Estimates, from a fitted model

Columns: ML-estimated formation enthalpy [eV/atom]; ML-estimated atomic volume [Å³]; ML-estimated thermal conductivity [W/m·K]; ML-estimated polycrystalline Young's modulus [GPa]
HgSn2I4Cl2, -0.61, 36.1, 0.377, 18
Ge3Hg2S8, -0.40, 23.6, 1.32, 39
Si9In2, 0.07, 20.9, 15.2, 110
SrMnF4 (P-6), -3.56, 14.54, 1.72, 68
Al4Mo, -0.26, 15.64, 8.2, 210
Ca2La, -0.04, 42.1, 12.4, 25
SBa2O5, -2.69, 16.44, 1.95, 65
TbYbO3, -3.82, 13.67, 3.38, 190
Na0.1Ni0.9O, -1.31, 9.35, 11.1, 210
SnV4, -0.15, 14.78, 7.2, 170
SnCe, -0.82, 30.5, 5.2, 78
O3Ru2, -1.00, 10.34, 26.0, 250
Zr3Sr7Br6O10, -3.22, 19.81, 1.86, 77
Cs2NaLaI6, -1.74, 47.2, 0.416, 15
LiTcO4, -1.70, 13.33, 2.77, 40
CaH4S2Br2, -0.89, 19.62, 1.33, 20
Sr3As2, -1.24, 32.3, 1.51, 50
La3Eu2I10P, -1.80, 39.0, 0.51, 29
Nb4Zn6Sn7O26, -2.10, 13.26, 1.32, 110
AlMnLa3Se7, -1.81, 25.5, 0.97, 68
HoGePt4, -0.82, 17.03, 8.5, 180
B50Cr23, -0.41, 7.76, 43.1, 430
Gd3Ga3Co6Ni2, -0.42, 15.33, 13.8, 130
Au2TlEu4N5O17, -1.35, 14.35, 1.35, 49